Neural-network predictions for known or invented materials:

| crystal | symmetry | case | method | surface energy [J/m²] |
|---|---|---|---|---|
| Ti16Sc3La6H20N10 | P1, triclinic | (011) slab | ML-DFT-PBEsol | 1.41 |